Properties predicted by machine learning for real and hypothetical materials:

## ZrC(100)/1L-BiOCl
ML-r2SCAN+rVV10 with HSE06 band edges results
remark: this method failed a lab check
Schottky barrier height for electrons: -0.35 eV

## monolayer α-In2Se3 (octahedral In down) on Mg(0001)
ML-r2SCAN+rVV10 with HSE06 band edges results
remark: this method failed a lab check
Schottky barrier height for electrons: -0.30 eV

## monolayer phosphorene on Al(111)
ML-r2SCAN+rVV10 with HSE06 band edges results
remark: this method failed a lab check
Schottky barrier height for electrons: 0.41 eV

## monolayer PtSe2 on Ru(10-10)
ML-r2SCAN+rVV10 with HSE06 band edges results
remark: this method failed a lab check
Schottky barrier height for electrons: 1.32 eV

## Cu(110)/1L-α-In2Se3 (octahedral In down)
ML-r2SCAN+rVV10 with HSE06 band edges results
remark: this method failed a lab check
Schottky barrier height for electrons: -0.49 eV

## monolayer HfS2 on Mg(0001)
ML-r2SCAN+rVV10 with HSE06 band edges results
remark: this method failed a lab check
Schottky barrier height for electrons: 0.26 eV

## NiSi2(111)/1L-ZrSe3
ML-r2SCAN+rVV10 with HSE06 band edges results
remark: this method failed a lab check
Schottky barrier height for electrons: 0.35 eV

## monolayer ZrNCl on Pd(100)
ML-r2SCAN+rVV10 with HSE06 band edges results
remark: this method failed a lab check
Schottky barrier height for electrons: 0.20 eV

## RhTe2/1L-GaTe
ML-r2SCAN+rVV10 with HSE06 band edges results
remark: this method failed a lab check
Schottky barrier height for electrons: 1.07 eV

## RuO2(110)/1L-WSi2N4
ML-r2SCAN+rVV10 with HSE06 band edges results
remark: this method failed a lab check
Schottky barrier height for electrons: 2.06 eV

## Cd(10-10)/1L-GeSe
ML-r2SCAN+rVV10 with HSE06 band edges results
remark: this method failed a lab check
Schottky barrier height for electrons: 0.76 eV

## Hf(0001)/1L-WSSe (Se side down)
ML-r2SCAN+rVV10 with HSE06 band edges results
remark: this method failed a lab check
Schottky barrier height for electrons: 0.75 eV

## NbS2/1L-TiS3
ML-r2SCAN+rVV10 with HSE06 band edges results
remark: this method failed a lab check
Schottky barrier height for electrons: 0.96 eV

## Pb(111)/1L-MoSi2N4
ML-r2SCAN+rVV10 with HSE06 band edges results
remark: this method failed a lab check
Schottky barrier height for electrons: 0.11 eV

## In(101)/1L-InSe
ML-r2SCAN+rVV10 with HSE06 band edges results
remark: this method failed a lab check
Schottky barrier height for electrons: 0.11 eV

## Td-WTe2/1L-ZrSe2
ML-r2SCAN+rVV10 with HSE06 band edges results
remark: this method failed a lab check
Schottky barrier height for electrons: 0.22 eV